Estimated by a model fitted to DFT

## o-hafnium oxide in Pca21, no. 29, pair made of La at the Hf position and the Co interstitial
surrogate HSE06 results
binding energy for La_Hf¹⁻ + Co_i²⁻ → (La_Hf-Co_i)³⁻ (energy cost of separating the pair): 0.31 eV

## 3C-silicon carbide, pair made of As at the C position and the Cl interstitial
surrogate HSE06 results
remark: shallow levels aren't counted
charge-state transition level (0/2+) referenced to the VBM: 1.51 eV